Calculated results with some random noise added

wurtzite GaN, empty Ga lattice site paired with Cd occupying one Ga site at nearest-neighbour distance by approximate HSE06 (remark: Cd_Ga–v_Ga(+1) can rearrange into a lower defect; the host may rearrange around Cd_Ga–v_Ga(+1); Cd_Ga–v_Ga can rearrange into a lower defect) → fixed-charge binding energy for Cd_Ga(0) + v_Ga(+1) → Cd_Ga–v_Ga(+1) 1.9 eV
m-HfO2, Lu_Hf-Sc_Hf pair by approximate HSE06 (remark: the host may rearrange around Lu_Hf–Sc_Hf(+2); the host may rearrange around Sc_Hf(+1)) → pair binding energy at total charge +2 0.91 eV
4H-SiC, 1NN complex of the As-on-Si substitution with substitutional O on the C site by approximate HSE06 → Fermi-level-dependent binding energy at the valence band's top -1.7 eV
α-quartz SiO2 (space group P3221), Na interstitial next to one Hf atom in place of a host Si atom by approximate HSE06 → binding energy (positive if they attract) (Hf_Si(0) + Na_i(+1) → Hf_Si–Na_i(+1)) 0.32 eV